README: all listed values are machine-learned estimates of what the stated method would give and should not be cited as calculations or measurements. Some random noise has been added.

The work of separation after relaxation for the interface between Mo(110) and Ta$_{3}$N$_{5}$(110) containing 3.6 atoms of H per square nanometre (remark: this method failed its lab check), according to ML-estimated r²SCAN+rVV10, is about 2.37 J m-2.
Our ML-estimated r²SCAN estimate of the segregation energy (minimum dopant energy over interface sites minus its energy within the semiconductor) for a single F interstitial located at the Si(001)/amorphous SiO$_{1.22}$N$_{0.52}$ boundary (remark: an idealized interface; a learned potential made the glass) is -2.8 eV.
Note on the tantalum-iron pair (Ta_i–Fe_Si) in 4H-SiC: pairing energy (neutral pair from neutral constituents, positive means attraction) with ML-estimated HSE06 is 4.7 eV.
The value we adopt for the ML-estimated r²SCAN+rVV10 relaxed work of separation (cost per unit area of detaching the film, with the impurity on the more favourable face) of the Nb(110)/HfSi(210) junction incorporating H at 1/4 monolayer coverage (remark: this method has passed no lab check, and failed one on pairs that react) is 3.6 J m-2.
The ML-estimated r²SCAN+rVV10 result for the relaxed work of separation of an interface holding Cl at 0.29 monolayer coverage between Ag(111) and ZrO2-ended BaZrO$_{3}$(001) (remark: this method failed a lab check: a work of adhesion's change between two substrates) is 0.74 J m-2.
In this work, the complex binding energy for neutral defects (energy cost of separating the pair) for the Ti-Si pair (Ti_i–Si_O) in quartz-type GeO2 at the ML-estimated HSE06 level is 1.95 eV.
In the case of V(110)/NaF(001) with C at 8.0 atoms per nm² between film and substrate (remark: this method failed a lab check: a work of adhesion's change between two substrates), the interfacial work of separation (both surfaces relaxed, impurity retained by the one that binds it more strongly) from ML-estimated r²SCAN+rVV10 is 0.7 J m-2.
At the ML-estimated HSE06 level, the binding energy of the added interstitial for a vacancy decorated with three P on adjacent substitutional sites in Si-I with the Zn interstitial attached (remark: all defects neutral) is 5.0 eV.
Method: ML-estimated HSE06; property: interstitial trapping energy; structure: vanadium at an interstitial site added to a vacancy decorated with one Se on adjacent substitutional sites in diamond-cubic Ge (Fd-3m) (remark: all defects neutral); value: about 2.9 eV.
ML-estimated r²SCAN predicts the segregation energy (final minus initial energy as the dopant leaves the semiconductor interior for the best interface site) for a single Cr interstitial at the Mo$_{3}$Si (A15)/Si(110) interface (remark: an idealized interface) to be -2.51 eV.
Entry for Sr_Si-Fe_Si in zincblende GeSi (an ordered alloy): ML-estimated HSE06 pair binding energy for neutral defects (isolated defects minus complex) = 0.6 eV.
In the ML-estimated r²SCAN description of a substitutional Ga atom at the boundary between Si(001) and a film of La (remark: an idealized interface), the interface segregation energy (lowest-energy interface site minus semiconductor bulk site) is -1.17 eV.
ML-estimated r²SCAN puts the segregation energy per atom (most stable interface position minus a position inside the semiconductor) for an interstitial B atom placed at the La-on-Ge(111) interface (remark: an idealized interface) at -3.44 eV.
Based on ML-estimated HSE06, the binding energy (positive if they attract) (between neutral defects) for Hf<sub>Si</sub>–Cr<sub>i</sub> in diamond cubic silicon is estimated at 1.06 eV.
As for a platinum–tantalum defect pair (Pt_i–Ta_i) in ZnSe (zinc(II) selenide), the binding energy (positive if they attract) (between neutral defects) with ML-estimated HSE06 comes out at 1.7 eV.
